Estimates, from a fitted model

ML-estimated band gap energy [eV]:
BaKPrS3 [Pnma] 3.35
sodium tetrachlorozincate 5.86
Cu2.85Ag0.15KPb2O6 1.35
Cs0.2Rb0.8SnI3 1.56
Sc3Ga0.7Bi0.3S6 1.83
S0.96N0.04O2 3.27
KVSiS5 1.36
K2Al2SiS6 3.98